{"formula": "Ca2TiO4", "sg": "#61", "case": "(0 0 1) facet", "xc": "ML-r2SCAN meta-GGA", "surface energy [J m-2]": 0.91}
{"formula": "MoGeSiP6", "sg": "#1", "case": "(0 2 1) facet", "xc": "ML-r2SCAN+rVV10", "surface energy [J m-2]": 1.25}
{"formula": "OsSbSe", "sg": "#14", "case": "(1 0 2) facet", "xc": "ML-r2SCAN+rVV10", "surface energy [J m-2]": 1.58}
{"formula": "Hf6C5As2", "sg": "R-3m", "case": "(0001) surface", "xc": "ML-r2SCAN meta-GGA", "surface energy [J m-2]": 0.11}